Estimates, from a fitted model

The ML-estimated index of refraction of TiZnCl6 (R-3m) is 2.0.
Ba<sub>2</sub>Cl<sub>2</sub>S's ML-estimated refractive index is 1.88.